Approximate values from a learned model for real and hypothetical materials (not first-principles results):

trigonal SiO₂(10-10) on top of TiPtGe(100) | ML-r2SCAN+rVV10 with HSE06 band edges | VBO (SiO₂ − TiPtGe): -4.08 eV
non-crystalline silicon yttrium magnesium oxide (Si₀.₅₅Y₀.₃₁Mg₀.₁₄O₁.₇₀₅) | ML-DFT (r2SCAN) (remark: a learned potential made the glass) | estimated Eg including tail states: 4.62 eV
tetragonal intermetallic SrHgBi₂(114) surface (No. 139) | ML-DFT (r2SCAN) | surface energy: 0.46 J m⁻²
orthorhombic Sb(IO₃)₃ (No. 20) | ML-DFT (r2SCAN) | effective mass of a hole (m*h): 4.7 m_e
amorphous Co57Fe27B16 | ML-DFT (r2SCAN) (remark: a learned potential made the glass) | formation energy per atom: 0.03 eV atom⁻¹
CuInGaS₄ in bilayer form | ML-r2SCAN+rVV10 (remark: this method failed a lab check) | energy per unit area required to separate the layers: 0.326 J m⁻²
tetragonal Si₃Ge₂(310) surface (No. 127) | ML-DFT (PBEsol) | electron work function: 4.68 eV
Be₄B/Si(100) interface, with segregated Sb | ML-r2SCAN with HSE06 band edges (remark: this method failed a lab check) | ΦBn: 0.28 eV
LiPdSn2 (R3m), (11-23) surface | ML-DFT (r2SCAN) | electron work function: 4.01 eV
monoclinic rubidium lanthanum plutonium oxide Rb₃La₂PuO₆(20-1) surface (No. 12) | ML-DFT (r2SCAN) | surface energy: 0.45 J m⁻²
KMgPO4 (P21/c) | ML-DFT (r2SCAN) | shear modulus μ: 19.7 GPa
Rb3Li5PtO9 (P21/c) | ML-hybrid DFT (HSE06) | estimated energy band gap: 1.49 eV
monoclinic Fr₂YbInCo₂F₅ (No. 6) | ML-DFT (r2SCAN) | ħω_p: 0.82 eV
tetragonal vanadium germanide V₅Ge₄ (No. 92), Ge–V antisite pair, charge: 0 | ML-DFT (r2SCAN) | close anti-site pair energy: 2.82 eV
tetragonal intermetallic ZrGa₂Al (No. 123) | ML-DFT (r2SCAN) | estimated energy band gap: 0.00 eV
crystalline W₃TaN₄ on an a-SiO₂ substrate | ML-DFT (r2SCAN) (remark: a learned potential made the glass) | rigid work of separation: 0.57 J m⁻²